Ta₄V₃AsO₂₀ [P2₁/c, no. 14] / ML-r²SCAN+U+rVV10 / static εr 27.8
InAs/SiGe (Ge fraction 0.75) interface, pseudomorphic on GaAs₀.₁₈₇₅Sb₀.₈₁₂₅(001) / ML-HSE06 with spin–orbit coupling (remark: this method failed a lab check) / VBM of InAs relative to Si₀.₂₅Ge₀.₇₅ -0.51 eV